# Machine-learning estimates for known or invented materials (not first-principles results)

With ML-r²SCAN, we obtain for Ta4C2PS (P-6m2, #187) a reflectance (λ = 633 nm) of 60.3 %.